Machine-learning estimates, not calculations

film of cubic V₃Sb(100) on orthorhombic titanium monosilicide (210) by ML-estimated r²SCAN+rVV10 → work of separation W_sep 3.65 J m-2
R-3m Bi2Te2Se(0001) on F-43m GaP(110) by ML-estimated r²SCAN+rVV10 → work of separation W_sep 0.29 J m-2
film of rock-salt gadolinium antimonide (100) on cubic germanium telluride (110) by ML-estimated r²SCAN+rVV10 (remark: this method failed a lab check: work of separation) → work of separation W_sep 0.81 J m-2
film of cubic LaRu₂(111) on cubic SrPd₂(111) by ML-estimated r²SCAN+rVV10 → work of separation W_sep 2.71 J m-2
film of cubic ZrIr₃(100) on cubic LaRu₂(100) by ML-estimated r²SCAN+rVV10 → work of separation W_sep 4.75 J m-2
Im-3m Ir3Ge7(100) on I41/a SrZnF4(001) by ML-estimated r²SCAN+rVV10 (remark: this method failed a lab check: work of separation) → work of separation W_sep 0.51 J m-2
film of body-centered tetragonal indium(001) on tetragonal Ag₂BaGeS₄(100) by ML-estimated r²SCAN+rVV10 (remark: this method failed a lab check: work of separation) → work of separation W_sep 0.52 J m-2
film of Cu3Au-type PaIr₃(100) on tetragonal zinc silicon arsenide (110) by ML-estimated r²SCAN+rVV10 (remark: this method failed a lab check: work of separation) → work of separation W_sep 3.41 J m-2
film of C15 HfMo₂(110) on cubic cadmium fluoride (110) by ML-estimated r²SCAN+rVV10 (remark: this method failed a lab check: work of separation) → work of separation W_sep 3.05 J m-2
film of cubic YZn(100) on cubic V₃Sn(100) by ML-estimated r²SCAN+rVV10 → work of separation W_sep 3.48 J m-2
Immm LiC(101) on Pnma SrZnO2(001) by ML-estimated r²SCAN+rVV10 → work of separation W_sep 1.18 J m-2
film of cubic titanium nitride (100) on tetragonal AlInP₂(100) [zincblende (110)] by ML-estimated r²SCAN+rVV10 (remark: this method failed a lab check: work of separation) → work of separation W_sep 0.89 J m-2
Cmcm NiB(010) on Cmcm CrB(111) by ML-estimated r²SCAN+rVV10 → work of separation W_sep 3.08 J m-2
film of cubic nickel monoaluminide (111) on tetragonal titanium aluminide (001) by ML-estimated r²SCAN+rVV10 → work of separation W_sep 4.4 J m-2
film of tetragonal hafnium oxide (100) on hexagonal gallium nitride (11-20) by ML-estimated r²SCAN+rVV10 → work of separation W_sep 1.64 J m-2
film of hexagonal niobium gallium carbide (0001) on hexagonal Hf₃Al₃C₅(0001) by ML-estimated r²SCAN+rVV10 → work of separation W_sep 3.44 J m-2